Values estimated by a neural network for materials that may not exist.

ML-r²SCAN run on ZrBaOF₄ in Pbcm finished: universal anisotropy index A^U = 1.38
ML-r²SCAN run on Ba2H2Te in I4/mmm finished: ab-plane effective electron mass = 0.44 m0